ML-r²SCAN predicts that WMo3Re4 in P-3m1 has a formation enthalpy of 0.04 eV/atom.
ML-r²SCAN predicts that MgTiWO6 in P-31c has a mh of 2.63 mₑ.
ML-HSE predicts that an indium monovacancy (VIn) in In3FeO6 in R-3 (remark: further charges may be stable) has a charge-state transition level (+1/0) referenced to the VBM of 1.07 eV.
ML-r²SCAN gives a Sc2SiSe4(331) slab in Fd-3m (from the bulk band edges) an E_vac − E_VBM of 4.61 eV.
an ML model of a dielectric-dependent hybrid + spin-orbit coupling predicts that AgNbO3/PbTiO3 on CaZr0.25Hf0.75O3(001) (remark: this method failed a lab check) has a band offset CBM(PbTiO3) − CBM(AgNbO3) of 0.44 eV.
ML-r2SCAN+rVV10 gives Rb3U2NpSe6 in C2/m a mh of 2.21 mₑ.
ML-r2SCAN+rVV10 predicts that a BaMg2Bi2(100) slab in Fddd has a surface formation energy of 0.56 J m⁻².
ML-r2SCAN+U+rVV10 predicts that an Al2Ti2O7(13-1) slab in C2/m has a surface formation energy of 1.30 J m⁻².
ML-r²SCAN gives MgZn2BeO4 in I-42m a formation enthalpy of -2.25 eV/atom.
ML-r2SCAN+rVV10 gives Pbam Bi2Al4O9(010) on P4mm BaTiO3(110) (remark: this method failed a lab check) an ideal work of separation of 0.61 J m⁻².
ML-r2SCAN+U gives Lu3Ti4O12 in C2 an electron band mass of 6.0 mₑ.
ML-HSE06 + spin-orbit coupling predicts that Zn0.75Mg0.25Se0.25Te0.75/In0.25Ga0.75Sb on InSb(110) (remark: this method failed a lab check) has a band offset CBM(In0.25Ga0.75Sb) − CBM(Zn0.75Mg0.25Se0.25Te0.75) of -0.51 eV.
ML-r2SCAN+rVV10 gives BaCaMgTe3 in Pnma (remark: without LO-TO splitting) a highest-frequency Γ mode without LO–TO splitting of 289 cm^-1.
ML-HSE predicts that CuMg2GaSe4 in I-42m has a predicted band-gap energy of 2.21 eV.
ML-r2SCAN+rVV10 gives a K4TiO4(001) slab in P21/c (from the bulk band edges) an E_vac − E_VBM of 3.63 eV.
ML-r²SCAN gives Nb4ZnC3 in P63/mmc a Drude plasma frequency of 2.29 eV.
ML-HSE predicts that NbAs4O8F in P4mm (remark: without LO-TO splitting) has a highest-frequency Γ mode without LO–TO splitting of 966 cm^-1.
ML-r²SCAN gives ZrSc12B3Au46 in Fm-3m a predicted band-gap energy of 0.00 eV.
ML-r²SCAN predicts that silicon aluminum oxynitride glass (Al/(Si+Al) = 0.03, N/(N+O) = 0.39) (remark: a learned potential made the glass) has a low-frequency dielectric constant of 5.67.
ML-r²SCAN gives Ge(110) covered by MgIr2 an interfacial energy per unit area (γ_int) of 0.34 J m⁻².
ML-DD-RSH-CAM predicts that a silver-on-gallium antisite (AgGa) in Ga10CuAgSe16 in P21 (remark: further charges may be stable) has a charge-state transition level (0/-1) referenced to the VBM of 0.58 eV.
ML-HSE gives a PaSbO4(110) slab in Pna21 (from the bulk band edges) an E_vac − E_VBM of 6.55 eV.
ML-r2SCAN+rVV10 predicts that Ca5Y6Be3MoO19 in P21/c has a shear modulus of elasticity of 76 GPa.
ML-r2SCAN+rVV10 predicts that Ru(0001) on top of Si-ended W5Si3(110) (W5Si3 structure) (remark: this method failed a lab check) has an ideal work of separation of 4.42 J m⁻².